Properties predicted by machine learning (not calculations).

Calculations on an Au₃Ni electrode on a-SiO₂ with ML-r2SCAN meta-GGA (remark: a learned potential made the glass) yield a work of separation with slabs frozen at the interface geometry of 0.1 J/m².
Calculations on largely disordered AuHf on amorphous HfO2 with 7 O/nm² between them with ML-r2SCAN meta-GGA (remark: a learned potential made the glass) yield a work of separation with slabs frozen at the interface geometry of 4.2 J/m².
Calculations on RhTa on amorphous HfO2 with ML-r2SCAN meta-GGA (remark: a learned potential made the glass) yield a work of separation with slabs frozen at the interface geometry of 3.0 J/m².
With ML-r2SCAN meta-GGA, we obtain for a Tl₃Zr electrode on a-HfO₂ (remark: a learned potential made the glass) a work of separation with slabs frozen at the interface geometry of 1.0 J/m².
Calculations on crystalline Ta3MoN4 on amorphous Al2O3 with ML-r2SCAN meta-GGA (remark: a learned potential made the glass) yield a work of separation with slabs frozen at the interface geometry of 1.1 J/m².
Calculations on crystalline TaTi on amorphous HfO2 with 2 O/nm² between them with ML-r2SCAN meta-GGA (remark: a learned potential made the glass) yield a work of separation with slabs frozen at the interface geometry of 3.7 J/m².
With ML-r2SCAN meta-GGA, we obtain for a SrTc electrode on a-SiO₂ (remark: a learned potential made the glass) a work of separation with slabs frozen at the interface geometry of 2.4 J/m².
With ML-r2SCAN meta-GGA, we obtain for a largely disordered Y₃Mo electrode on a-Al₂O₃, interfacial oxygen 4.5 nm⁻² (remark: a learned potential made the glass) a work of separation with slabs frozen at the interface geometry of 3.6 J/m².